Estimates from a network trained on simulations for known or invented materials (not first-principles results):

At the ML-HSE06 level, cubic ordered Mg0.25Hg0.75Te (P-43m) shows an optical dielectric constant of 9.4. According to ML-HSE06, orthorhombic K5GeP3 (100) (Pnma) (from the bulk band edges) has an ionization potential (IP) of 2.50 eV. According to ML-GW (G₀W₀@r2SCAN), KLiMgS2 (I-4m2) has a predicted band gap E_g of 5.47 eV. At the ML-RPBE level, the (12-32) surface of Hf6Si7 (R-3m) shows a RPBE ΔE_ads(*H) of -0.43 eV. According to ML-r²SCAN, trigonal SrAc2O4 (P-3) has a ΔE_f of -3.39 eV per atom. According to ML-r²SCAN, orthorhombic Mg2Ga2O5 (Imm2) has a bulk modulus of 156 GPa. According to ML-r2SCAN+rVV10, orthorhombic Sr3GaO (Pnma) has a plasma frequency of 2.07 eV. According to ML-r2SCAN+rVV10, Bi0.41Sb0.08Te0.34Se0.17 glass (remark: a learned potential made the glass) has a gravimetric density of 6.67 g/cm^3. According to ML-r2SCAN with HSE06 band edges, Mn vacancy in MgMn2S4 (I41/amd) (remark: further charges may be stable) has a (0/-1) CTL above the VBM of 0.81 eV. According to ML-r2SCAN+rVV10, Fd-3m Ca2Nb2O7(110) on P63/mmc Sr(0001) (remark: this method failed a lab check) has a work of separation of 1.66 J m⁻². At the ML-r2SCAN, quasi-harmonic to first order level, Tm3Al4BC (Cmce) shows a direction-averaged linear expansion coefficient α_L(300 K) computed with the r2SCAN functional of 9.7 10⁻⁶/K. At the ML-HSE06 + SOC level, a Ga0.6875In0.3125P/In0.125Ga0.875As0.875P0.125 heterostructure on GaAs(110) (remark: this method failed a lab check) shows a CBM of In0.125Ga0.875As0.875P0.125 relative to In0.3125Ga0.6875P of -0.26 eV. At the ML-r²SCAN level, monoclinic TeSi15C16 (Cm) shows a ΔE_f of -0.13 eV per atom. At the ML-r2SCAN+rVV10 level, Cd(0001) on YPO4(100) (zircon structure) (remark: this method failed a lab check) shows a work of separation of 0.49 J m⁻². At the ML-r²SCAN level, orthorhombic Sc4AlB6 (Cmmm) shows an electron-phonon resistivity at 300 K of 20.1 μΩ-cm. At the ML-r²SCAN level, hexagonal TaInCu4O7 (P-6m2) shows a ΔE_f of -1.45 eV per atom. According to ML-r2SCAN, quasi-harmonic to first order, monoclinic MgTa2Ag6Sn6 (C2/c) has a direction-averaged linear expansion coefficient α_L(300 K) computed with the r2SCAN functional of 14.8 10⁻⁶/K. At the ML-r2SCAN+U level, monoclinic AlInNi3O8 (C2/m) shows a bulk modulus of 140 GPa. According to ML-r²SCAN, the a-SiO2/a-HfO2 interface with Ga–Lu oxide interlayer (cation ratio 50:50) (remark: a learned potential made the glass; this method failed a lab check; the HfO2 is largely crystalline) has a V_th shift of -0.078 V. At the ML-r2SCAN+rVV10 level, amorphous Y58Si42 oxide (remark: a learned potential made the glass) shows an energy of formation of -3.52 eV per atom. At the ML-r²SCAN level, Ni0.58Si0.15B0.16P0.11 glass (remark: a learned potential made the glass) shows a gravimetric density of 6.86 g/cm^3. According to ML-HSE06, monoclinic CrVF4 (11-2) (C2/m) (from the bulk band edges) has an ionization potential (IP) of 5.00 eV. At the ML-r²SCAN level, largely disordered VRe on amorphous alumina (remark: a learned potential made the glass) shows a work of separation W_sep without relaxation of 2.97 J m⁻². At the ML-r2SCAN+rVV10 level, NiAl(110) on TiSi2(001) (C54 structure) (remark: this method failed a lab check) shows a work of separation of 3.11 J m⁻². At the ML-r2SCAN on a learned potential's paths level, diffusion of interstitial lead in tetragonal lead zirconate (P4mm) (ion charge: 2, path: the easiest) shows a migration energy barrier of 0.24 eV. According to ML-HSE06, RbCdScSe3 (P21/m) has a ΔE_f of -1.43 eV per atom. According to ML-HSE06 + SOC, a Cd0.375Hg0.625Te/Mg0.6875Hg0.3125Te heterostructure on MgSe0.1875Te0.8125(110) (remark: this method failed a lab check) has a CBM of Hg0.3125Mg0.6875Te relative to Hg0.625Cd0.375Te of 0.85 eV. According to ML-r²SCAN, monoclinic Ca8YIn3O12F4 (Cc) has a static dielectric constant ε_0 of 14.8. According to ML-r²SCAN, orthorhombic MgZn2Te2Se (Cmc21) (300 K) has a lattice thermal conductivity without isotope scattering of 9.3 W/m·K. At the ML-r²SCAN level, Li4SnGe4Sb4Se14 (Cm) shows a m_e* of 0.29 m_0. At the ML-r2SCAN+rVV10 level, the cobalt aluminide (110)–strontium fluoride (110) (fluorite structure) interface (remark: this method failed a lab check) shows a work of separation of 0.48 J m⁻². At the ML-r2SCAN+rVV10 level, monoclinic ordered GaSb0.5As0.5 (C2/m) shows an average linear thermal expansivity at T = 300 K of 6.9 10⁻⁶/K.